Estimates, from a fitted model

Columns: ML-estimated bandgap [eV]; ML-estimated high-frequency dielectric constant; ML-estimated θ_D [K]; ML-estimated highest optical phonon frequency [cm⁻¹]; ML-estimated microhardness [gigapascals]
ordered Si0.5Ge0.5Te2 | 0.62 10.3 170 389 2.1
Sr1.9Cd0.1NdInTe5 | 1.39 7.7 180 193 1.9
tetragonal Sn0.8Ge0.2O2 (#136) | 3.80 3.97 570 817 13
Ag4TeSeO4 | 1.74 5.8 180 620 2.0
orthorhombic K2HgBrCl3 (#62) | 3.61 2.84 130 286 0.34
Cs2AgInBr3.29I2.71 | 2.12 4.04 120 194 0.9
Eu0.9Cu2.1As2S8 | 1.41 7.5 240 448 1.8
La0.8Ce0.2Cl3 | 4.68 3.25 230 260 1.2
Cs3SbIn3Te9 | 1.16 6.9 120 213 1.0
K2RuCl6 | 1.77 3.68 180 346 1.1
Cd2AlSe4Ag | 1.86 5.9 190 356 1.6
Fe5AgSe8 | 0.23 12.8 230 285 2.5
Sb3S0.48Se0.52O4 | 2.35 5.9 240 686 2.2
Li2Cd0.98Zn0.02SnS4 | 2.92 4.54 280 403 1.9
Mg2In2Se3O2 | 2.23 5.5 240 582 3.0
LiGdS2 | 3.37 5.5 300 321 2.3
CuVO5H3 | 2.62 3.50 400 2721 3.2
CuIn0.81Ga0.19Se2 | 1.10 8.1 230 235 2.3
LiSb3PbO6 | 2.83 4.83 220 726 2.5
TlP2InS6 | 2.50 5.9 180 606 1.4
Fe7O8 | 0.84 7.5 480 476 6.0
CsBiBr3 | 1.74 5.1 120 181 0.57
NaB0.4As3.6BrO6 | 3.76 3.68 250 978 2.2
Eu0.7Ba0.3Ga2GeSe6 | 2.14 6.5 210 309 3.3
CsNa0.75Li1.25BSe3 (Pnma) | 2.99 3.81 160 873 1.4
Fe0.12Ga0.88N | 2.70 5.3 580 728 14
LiLaAs4N8 | 3.19 5.0 410 1042 6.9
BaTaPO2 | 1.06 8.7 350 610 8
Na4H3BrO3 | 5.00 2.20 280 3075 1.2
LaOPS2 | 3.27 5.2 270 804 2.7
PrNbO4 | 4.52 4.55 390 808 5.5
GaAs0.99N0.01 | 1.31 11.0 340 323 6.8